* AlP(110) deposited on Gd₃NbO₇(100), coincidence cell 2: ML-r2SCAN+rVV10 (remark: this method failed a lab check) W_sep 1.77 J/m^2
* R-3c Al6Ge5(10-11) on P63/mmc MoS2(0001): ML-r2SCAN+rVV10 (remark: this method failed a lab check) W_sep 0.53 J/m^2
* Fe(111) deposited on InTaO₄(010): ML-r2SCAN+rVV10 (remark: this method failed a lab check) W_sep 2.00 J/m^2
* SrSe(100) deposited on CsBr(110): ML-r2SCAN+rVV10 (remark: this method failed a lab check) W_sep 0.36 J/m^2